ML estimates for known or invented materials (not first-principles results).

Compound  Symmetry  Functional  Result
P-4m2 Si3Ge(210) [diamond structure (310)] on Fm-3m CaS(100), fit 2  -  ML-r2SCAN+rVV10  dipole potential step across the interface 1.9 eV
Pd₉Mg₃Hf₆Gd₂  R3m  ML-r²SCAN  Im ε_inter at ħω = 1.25 eV 26